Ti3NiC (space group Cmcm) | ML-r²SCAN | ρ × λ (worst axis): 36.3 ×10⁻¹⁶ Ω m²
Np2Pt2Ga (space group C2/c) | ML-r²SCAN | ρ × λ (worst axis): 39.4 ×10⁻¹⁶ Ω m²
Zn9Ni2Sr3 (space group Immm) | ML-r²SCAN | ρ × λ (worst axis): 25.3 ×10⁻¹⁶ Ω m²
Zr3YN (space group P21/c) | ML-r²SCAN | ρ × λ (worst axis): 42.7 ×10⁻¹⁶ Ω m²
Mo9Zn6Ti3Hf2 (space group P4/mmm) | ML-r²SCAN | ρ × λ (worst axis): 29.5 ×10⁻¹⁶ Ω m²
HoNi4B4 (space group I41/acd) | ML-r²SCAN | ρ × λ (worst axis): 17.6 ×10⁻¹⁶ Ω m²
Rh2ZrLaSb2 (space group P-3m1) | ML-r²SCAN | ρ × λ (worst axis): 31.3 ×10⁻¹⁶ Ω m²
RhZrV4 (space group Cm) | ML-r²SCAN | ρ × λ (worst axis): 16.4 ×10⁻¹⁶ Ω m²
Bi2Zn2ScZr (space group P-3m1) | ML-r²SCAN | ρ × λ (worst axis): 40.2 ×10⁻¹⁶ Ω m²
Al3Ag4MgBa2 (space group P-4m2) | ML-r²SCAN | ρ × λ (worst axis): 21.6 ×10⁻¹⁶ Ω m²
In2Rh2Y5 (space group Cmce) | ML-r²SCAN | ρ × λ (worst axis): 38.7 ×10⁻¹⁶ Ω m²
V5Rh6Al (space group Immm) | ML-r²SCAN | ρ × λ (worst axis): 46.5 ×10⁻¹⁶ Ω m²
ordered Ce2Sm2AsSe1.5S1.5 (space group P-3m1) | ML-r²SCAN | ρ × λ (worst axis): 48.2 ×10⁻¹⁶ Ω m²
Y10Ge3P3 (space group P-62m) | ML-r²SCAN | ρ × λ (worst axis): 36.7 ×10⁻¹⁶ Ω m²
Ta3Ga2FeRu6 (space group P1) | ML-r²SCAN | ρ × λ (worst axis): 59 ×10⁻¹⁶ Ω m²
Ni3TiAu12 (space group P4/mmm) | ML-r²SCAN | ρ × λ (worst axis): 18.7 ×10⁻¹⁶ Ω m²